Properties predicted by machine learning for materials that may not exist:

When amorphous 55.3B2O3–20.2K2O–24.6SiO2 (mol%) is calculated with ML-r2SCAN+rVV10 (remark: a learned potential made the glass), the E is 28.8 GPa.
We ran ML-HSE06 + SOC on the interface of InxGa1−xAs (x = 0.4375) with GaAs1−xSbx (x = 0.3125) grown on AlAs0.25Sb0.75(001) (remark: this method failed a lab check) and found that its conduction band discontinuity ΔEc (positive if higher in the second layer) is 0.25 eV.